Machine-learning estimates for materials that may not exist

- Cu2Al2TeSe3 in C2, no. 5, S-on-Cu substitution (S_{Cu}): ML-r2SCAN+rVV10 with HSE06 band edges (remark: further charges may be stable) transition level ε(+/0) measured from the VBM 0.37 eV
- CrMoF6 in R-3, no. 148, (01-12) surface plane: ML-r2SCAN+U ionization energy 7.01 eV
- PtRu11O48 in C2, no. 5, (021) surface plane: ML-r2SCAN+rVV10 γ_surf 0.20 J/m2
- BeZrN2 in I-42d, no. 122: ML-DFT (r2SCAN) (remark: without LO-TO splitting) highest phonon wavenumber at q = 0 (without LO–TO splitting) 796 cm^-1
- Co(0001) on NaTaO3(001) (orthorhombic perovskite structure): ML-r2SCAN+rVV10 with HSE06 band edges electron barrier height 0.28 eV
- RhTe on GaSb(001): ML-DFT (r2SCAN) interfacial energy 0.25 J/m2
- half-Heusler ZrRhSb, Se-on-Sb substitution (Se_{Sb}), growth conditions giving the lowest defect formation energy: ML-r2SCAN with HSE06 band edges (remark: further charges may be stable) defect formation enthalpy with the Fermi energy at midgap 0.96 eV
- MgHg2Cd2Se5 in I-4m2, no. 119, Fe interstitial defect (Fe_{i}): an ML model of the study of a defect (r2SCAN+rVV10, against HSE06's band edges) (remark: further charges may be stable) defect formation enthalpy at mid-gap EF under the growth conditions most favourable to the defect 0.88 eV